Estimated by a model fitted to DFT

| crystal | method | remark | work of separation [J/m²] |
|---|---|---|---|
| PdAs2 (110) deposited on NiSi (001) | surrogate r2SCAN+rVV10 | - | 2.21 |
| BaPd (010) deposited on RuSi (110) | surrogate r2SCAN+rVV10 | this method failed a lab check: work of separation | 2.03 |
| NiSi (001) deposited on BaPbO3 (121) | surrogate r2SCAN+rVV10 | this method failed a lab check: work of separation | 3.21 |
| WB2 (0001) deposited on TaSi2 (0001) | surrogate r2SCAN+rVV10 | - | 5.42 |
| F-43m NiMnSb(111) on Fddd RuGa2(010) | surrogate r2SCAN+rVV10 | this method failed a lab check: work of separation | 3.1 |
| Ama2 Sr2SnS4(010) on F-43m InP(110) | surrogate r2SCAN+rVV10 | - | 0.66 |
| Pm-3m ThTe(110) on Pnma LaAsTe(001) | surrogate r2SCAN+rVV10 | this method failed a lab check: work of separation | 1.12 |
| P63/mmc Ru(10-10) on Fm-3m La(100) | surrogate r2SCAN+rVV10 | - | 3.99 |
| Nd2O3 (0001) deposited on Li2S (111) | surrogate r2SCAN+rVV10 | - | 1.37 |
| Sr2Nb2O7 (010) deposited on KErS2 (10-14) | surrogate r2SCAN+rVV10 | - | 0.75 |
| Fm-3m VN(100) on P6/mmm TaB2(10-12) | surrogate r2SCAN+rVV10 | - | 2.87 |
| GaTe (20-1) deposited on CaSnF6 (01-12) | surrogate r2SCAN+rVV10 | - | 0.19 |
| ThIr5 (10-10) deposited on TiSi (001) | surrogate r2SCAN+rVV10 | - | 4.32 |
| AlInP2 (112) [zincblende (110)] deposited on SrHCl (001) | surrogate r2SCAN+rVV10 | - | 0.44 |
| Sr2Nb5O9 (001) deposited on Ag2SiS3 (001) | surrogate r2SCAN+rVV10 | this method failed a lab check: work of separation | 0.9 |
| TiN (100) deposited on Fe3Al2Si4 (001) | surrogate r2SCAN+rVV10 | - | 2.78 |
| Ta2C (01-11) deposited on CsO (010) | surrogate r2SCAN+rVV10 | this method failed a lab check: work of separation | 1.95 |
| Zn (0001) deposited on HfW2 (100) | surrogate r2SCAN+rVV10 | - | 3.57 |
| Cr5B3 (001) deposited on TaIr3 (100) | surrogate r2SCAN+rVV10 | - | 6.63 |
| I-42d CdSnAs2(100) on C2/m Gd3BiO3(100) | surrogate r2SCAN+rVV10 | - | 0.78 |
| BaMg2As2 (0001) deposited on KHoS2 (0001) | surrogate r2SCAN+rVV10 | - | 0.26 |
| CoSn (0001) deposited on TiO2 (101) (P42/mnm) | surrogate r2SCAN+rVV10 | this method failed a lab check: work of separation | 1.53 |
| Pd2B (101) deposited on AlGaAs2 (100) [zincblende (110)] | surrogate r2SCAN+rVV10 | this method failed a lab check: work of separation | 1.6 |
| Co2MnAl (111) deposited on BaNb4O6 (001) | surrogate r2SCAN+rVV10 | - | 2.4 |